Predictions of a model fitted to DFT for possibly hypothetical materials:

formula; symmetry; method; predicted band gap [eV]
Hg2SCl3; P-1; ML-HSE; 3.38